According to ML-r²SCAN, LaZr$_{2}$Ge$_{2}$ (P4/nmm) has an E-modulus of 130 GPa.

At the ML-r²SCAN level, Hf$_{2}$Ti$_{3}$Bi$_{2}$ (C2/m) shows an E-modulus of 120 GPa.

According to ML-r²SCAN+rVV10, Al4Te3O (P63/mmc) has an E-modulus of 44 GPa.

At the ML-r²SCAN level, InCa$_{15}$Ge$_{8}$O$_{40}$ (P1) shows an E-modulus of 113 GPa.

According to ML-r²SCAN, Mg$_{3}$Ga$_{4}$Fe$_{8}$Bi$_{3}$ (Cmmm) has an E-modulus of 79 GPa.

According to ML-r²SCAN, B$_{5}$SbO$_{9}$ (P321) has an E-modulus of 47 GPa.

According to ML-r²SCAN, LaOS (Cmce) has an E-modulus of 113 GPa.

According to ML-r²SCAN+rVV10, Yb$_{8}$Cd$_{16}$Zn$_{7}$MoSe$_{32}$ (C2/m) has an E-modulus of 57 GPa.

At the ML-r²SCAN level, La$_{5}$Zn$_{4}$Ca (P4/mmm) shows an E-modulus of 53 GPa.

According to ML-r²SCAN, Rb$_{2}$MgZnGeO$_{5}$ (R3m) has an E-modulus of 82 GPa.

At the ML-r²SCAN level, Ca3CdTe4 (P-43m) shows an E-modulus of 13 GPa.

At the ML-r²SCAN level, ScZrRh$_{6}$ (Fm-3m) shows an E-modulus of 281 GPa.

At the ML-r²SCAN level, Cd$_{2}$GdNbO$_{6}$ (P1) shows an E-modulus of 148 GPa.

At the ML-r²SCAN level, La$_{2}$AsO$_{2}$ (P6$_{3}$/mmc) shows an E-modulus of 92 GPa.

At the ML-r²SCAN level, Ho$_{3}$Se$_{2}$S (Immm) shows an E-modulus of 110 GPa.

According to ML-r²SCAN, Zn$_{4}$CrSe$_{5}$ (P1) has an E-modulus of 58 GPa.

At the ML-r²SCAN+rVV10 level, Ag$_{2}$BiCl$_{5}$ (C2/c) shows an E-modulus of 23 GPa.

At the ML-r²SCAN+rVV10 level, Rb$_{2}$HgAsBr$_{6}$ (Fm-3m) shows an E-modulus of 24 GPa.

At the ML-r²SCAN level, TiRhNi2 (P4/mmm) shows an E-modulus of 288 GPa.

At the ML-r²SCAN+rVV10 level, GeTeS (P2$_{1}$/c) shows an E-modulus of 22 GPa.

At the ML-r²SCAN+U+rVV10 level, Ni$_{3}$CrMo$_{2}$O$_{12}$ (P-1) shows an E-modulus of 106 GPa.

At the ML-r²SCAN level, Be$_{3}$In$_{2}$O$_{4}$ (Pca2$_{1}$) shows an E-modulus of 118 GPa.

According to ML-r²SCAN+rVV10, Li$_{3}$Re$_{2}$TcO$_{6}$F$_{12}$ (C2) has an E-modulus of 35 GPa.

According to ML-r²SCAN, YZn$_{4}$Al (F-43m) has an E-modulus of 62 GPa.

At the ML-r²SCAN level, Sr3Al2Ge3S3O9 (P2) shows an E-modulus of 90 GPa.

At the ML-r²SCAN level, Th9In4 (P-43m) shows an E-modulus of 75 GPa.

According to ML-r²SCAN+rVV10, Cs$_{2}$Te$_{2}$S (I-4) has an E-modulus of 20 GPa.

According to ML-r²SCAN+U, SmMoO$_{3}$ (R-3) has an E-modulus of 134 GPa.

At the ML-r²SCAN level, La$_{2}$AgAu (P2$_{1}$/m) shows an E-modulus of 40 GPa.

According to ML-r²SCAN, scandium monoboride (ScB) (I4$_{1}$/amd) has an E-modulus of 221 GPa.

According to ML-r²SCAN, CrNi2Zn (P4/mmm) has an E-modulus of 209 GPa.

According to ML-r²SCAN+U, Cs$_{4}$CoO$_{3}$ (Cc) has an E-modulus of 20 GPa.